A fitted model's guesses (not calculations)

Ga9Hf2Y (No. 123)
functional: ML-DFT (r2SCAN)
σ_abs/V for a small spherical nanoparticle in water at λ = 400–700 nm: 12.2 μm²/μm³

Au3Ba18CoNi4Pt3 (No. 163)
functional: ML-DFT (r2SCAN)
σ_abs/V for a small spherical nanoparticle in water at λ = 400–700 nm: 32.6 μm²/μm³

ordered Hf0.75Ti0.25As (No. 156)
functional: ML-DFT (r2SCAN)
σ_abs/V for a small spherical nanoparticle in water at λ = 400–700 nm: 16.7 μm²/μm³

Hf2N4NbSc (No. 10)
functional: ML-DFT (r2SCAN)
σ_abs/V for a small spherical nanoparticle in water at λ = 400–700 nm: 42.9 μm²/μm³

Ag5AlPd (No. 123)
functional: ML-DFT (r2SCAN)
σ_abs/V for a small spherical nanoparticle in water at λ = 400–700 nm: 30.9 μm²/μm³

C3Ce2VW (No. 8)
functional: ML-DFT (r2SCAN)
σ_abs/V for a small spherical nanoparticle in water at λ = 400–700 nm: 15.0 μm²/μm³

Ba3PtPd3 (Imm2)
functional: ML-DFT (r2SCAN)
σ_abs/V for a small spherical nanoparticle in water at λ = 400–700 nm: 15.7 μm²/μm³

AuNiY2 (No. 38)
functional: ML-DFT (r2SCAN)
σ_abs/V for a small spherical nanoparticle in water at λ = 400–700 nm: 22.4 μm²/μm³